ML-r2SCAN with HSE06 band edges predicts that a tungsten antisite on the nitrogen site (W_N) in monoclinic WScMgLiN4 (Pc, monoclinic) (remark: further charges may be stable) has a transition level above valence band (0/-1) of 3.19 eV.